Estimates for ideal, clean interfaces

1. P21/m HfTe3(001) on Pm-3m RbAu(110): ML-estimated r²SCAN+rVV10 (remark: this method failed a lab check: work of separation) W<sub>sep</sub> 0.6 J m⁻²
2. Sc<sub>2</sub>C(0001)/Ba<sub>2</sub>SnO<sub>4</sub>(001) interface: ML-estimated r²SCAN+rVV10 (remark: this method failed a lab check: work of separation) W<sub>sep</sub> 1.3 J m⁻²
3. Ta<sub>5</sub>N<sub>6</sub>(0001)/Ta<sub>2</sub>Si(112) interface: ML-estimated r²SCAN+rVV10 W<sub>sep</sub> 4.1 J m⁻²
4. ThSe<sub>2</sub>(101)/BaSi<sub>2</sub>O<sub>5</sub>(100) interface: ML-estimated r²SCAN+rVV10 W<sub>sep</sub> 0.2 J m⁻²
5. Co<sub>2</sub>MnSi(111)/CuAu(110) interface: ML-estimated r²SCAN+rVV10 W<sub>sep</sub> 3.2 J m⁻²
6. P63/mmc Zr(10-10) on Cmcm Nb2B3(010): ML-estimated r²SCAN+rVV10 W<sub>sep</sub> 4.2 J m⁻²
7. V(110) on CaWO4(112) (scheelite structure): ML-estimated r²SCAN+rVV10 (remark: this method failed a lab check: a work of adhesion's change between two substrates) W<sub>sep</sub> 1.7 J m⁻²
8. Rh(111) on TiO2(100) (rutile structure): ML-estimated r²SCAN+rVV10 (remark: this method failed a lab check: a work of adhesion's change between two substrates) W<sub>sep</sub> 1.1 J m⁻²
9. Pnma CoB(210) on Im-3m Mo(110): ML-estimated r²SCAN+rVV10 W<sub>sep</sub> 5.2 J m⁻²
10. TiO<sub>2</sub>(101) [I4<sub>1</sub>/amd]/CaCl<sub>2</sub>(010) interface: ML-estimated r²SCAN+rVV10 W<sub>sep</sub> 0.4 J m⁻²
11. Co(0001) on PbWO<sub>4</sub>(001): ML-estimated r²SCAN+rVV10 (remark: this method failed a lab check: a work of adhesion's change between two substrates) W<sub>sep</sub> 0.9 J m⁻²
12. LaRh(010)/monoclinic HfO<sub>2</sub>(111) interface: ML-estimated r²SCAN+rVV10 (remark: this method failed a lab check: work of separation) W<sub>sep</sub> 1.2 J m⁻²
13. Im-3m Nb(110) on Pm-3m ScF3(110): ML-estimated r²SCAN+rVV10 (remark: this method failed a lab check: work of separation) W<sub>sep</sub> 0.8 J m⁻²
14. Cu(111) on Ta-ended Ta2N(10−11) (ε-Fe2N structure): ML-estimated r²SCAN+rVV10 (remark: this method has passed no lab check, and failed one on pairs that react) W<sub>sep</sub> 3.9 J m⁻²
15. CuZn(110) on MgSiN<sub>2</sub>(100): ML-estimated r²SCAN+rVV10 (remark: this method failed its lab check) W<sub>sep</sub> 1.6 J m⁻²
16. CuAl<sub>2</sub>(110)/V(100) interface: ML-estimated r²SCAN+rVV10 W<sub>sep</sub> 3.9 J m⁻²